Estimated by a model fitted to DFT

ML-estimated r²SCAN run on GaInO4Zn in P2/m, Re_{i} migration, ordered crystalline, q = +3 finished: migration barrier = 1.28 eV
surrogate HSE run on alpha-quartz O2Si in P3221, complex formed by a Fe atom occupying a Si lattice site and an As atom occupying an O lattice site (Fe_{Si}–As_{O}) (remark: shallow levels aren't counted) finished: (+1/+2) charge transition level above the VBM = 1.04 eV
surrogate HSE run on rutile O2Ti, complex formed by a Ga atom occupying a Ti lattice site and an As atom occupying an O lattice site (Ga_{Ti}–As_{O}) (remark: shallow levels aren't counted) finished: (+2/+4) charge transition level above the VBM = 1.87 eV
ML-HSE run on α-quartz GeO2 in P3121, complex formed by a Be interstitial and a Be atom occupying a Ge lattice site (Be_{i}–Be_{Ge}) finished: association energy (Be_{Ge} (q = -1) + Be_{i} (q = +2) ⇌ (Be_{Ge}–Be_{i}) (q = +1), isolated defects minus complex) = 3.03 eV
ML-HSE run on 4H-CSi in P63mc, complex formed by a S atom occupying a Si lattice site and a Cl atom occupying a C lattice site (S_{Si}–Cl_{C}) (remark: shallow levels aren't counted) finished: (0/+1) charge transition level above the VBM = 2.57 eV
estimated HSE run on AlN, Si_{i} migration, q = -2 finished: migration barrier = 1.53 eV
ML-HSE run on diamond cubic Si in Fd-3m, interstitial Cr next to interstitial N finished: association energy (Cr_{i} (q = +1) + N_{i} (q = 0) ⇌ (Cr_{i}–N_{i}) (q = +1), isolated defects minus complex) = 1.46 eV
estimated HSE run on hexagonal La2O3 in P-3m1, complex formed by a La vacancy defect and a Se atom occupying an O lattice site (Vac_{La}–Se_{O}) finished: association energy (Se_{O} (q = +2) + Vac_{La} (q = -3) ⇌ (Se_{O}–Vac_{La}) (q = -1), isolated defects minus complex) = 2.68 eV